Neural-network predictions for materials that may not exist.

Task: estimate the ML-r²SCAN+rVV10 result for ordered Mg0.8Zn0.2Te (#160).
Answer: isotropic average of the lattice thermal conductivity tensor at 300 K without isotopic disorder (phonon Boltzmann equation, r2SCAN meta-GGA) 9.9 W/m-K

Task: estimate the ML-r²SCAN+U result for MgTiSn(PRu4)3 (#161).
Answer: modulus of elasticity in shear 102 GPa

Task: estimate the ML-r²SCAN on a learned potential's paths result for P vacancy hopping in CaDy3Nb6V18P14 (#174) (path: the easiest).
Answer: migration energy 2.27 eV

Task: estimate the ML-hybrid DFT (HSE06) result for the (001) surface of CaZrO3 (P4mm) (from the bulk band edges).
Answer: ionization potential 6.10 eV

Q: What does ML-DFT (r2SCAN) give for the (110) facet of MgMnSn intermetallic (#216)?
A: The E_surf is 0.88 J m⁻².

Task: estimate the ML-DFT (r2SCAN) result for dilute-limit Cu incorporation in bcc chromium metal.
Answer: heat of solution ΔH_sol from the pure element 0.90 eV

Task: estimate the ML-DFT (r2SCAN) result for a neutral vacant N site in ZnAl2SiN4 (#82) (N-rich chemical potentials).
Answer: formation energy E_f 5.69 eV

Q: What does ML-hybrid DFT (HSE06) give for CaLaH5 (I41md)?
A: The predicted band-gap energy is 1.79 eV.